Machine-learning estimates, not calculations

{"formula": "monoclinic HfO2", "sg": "P21/c", "case": "Br on O's site next to Zr on Hf's site", "xc": "ML-predicted DFT-HSE06", "E_bind ((Br_O-Zr_Hf) (q = +3) formed from Br_O (q = +3) + Zr_Hf (q = 0), energy cost of separating the pair) [eV]": 0.06}
{"formula": "wurtzite GaN", "sg": "P63mc", "case": "O on N's site next to W on Ga's site", "xc": "ML-estimated DFT-HSE06", "remark": "shallow levels aren't counted", "donor level (0/+) below Ec [eV]": 0.24}
{"formula": "hexagonal silicon carbide (SiC)", "sg": "P63mc", "case": "vacancy-assisted diffusion of substitutional arsenic on carbon sites, 4H, net charge 0", "xc": "surrogate DFT-r2SCAN", "migration barrier [eV]": 4.63}
{"formula": "monoclinic zirconia (ZrO2)", "sg": "P21/c", "case": "hafnium interstitial migration, monoclinic, net charge 0", "xc": "ML-DFT-r2SCAN", "migration barrier [eV]": 2.45}
{"formula": "cubic silicon (Si)", "sg": "Fd-3m", "case": "tungsten interstitial migration, diamond-cubic, net charge 0", "xc": "ML-DFT-r2SCAN", "migration barrier [eV]": 1.95}
{"formula": "α-alumina", "case": "O_Al-V_Al complex", "xc": "ML-estimated DFT-HSE06", "E_bind ((O_Al-V_Al) (q = +3) formed from O_Al (q = +2) + V_Al (q = +1), energy cost of separating the pair) [eV]": 1.23}
{"formula": "alpha-quartz GeO2", "sg": "P3121", "case": "Ag on Ge's site next to As on O's site", "xc": "ML-DFT-HSE06", "remark": "shallow levels aren't counted", "triple donor level (2+/3+) below Ec [eV]": 4.37}
{"formula": "zinc-blende indium phosphide", "sg": "F-43m", "case": "N_P-Cl_i complex", "xc": "ML-estimated DFT-HSE06", "remark": "shallow levels aren't counted", "transition level (-/+) below Ec [eV]": 0.4}
{"formula": "wurtzite aluminum nitride", "case": "Li_Al-P_N complex", "xc": "ML-estimated DFT-HSE06", "remark": "shallow levels aren't counted", "triple donor level (2+/3+) above Ev [eV]": 1.17}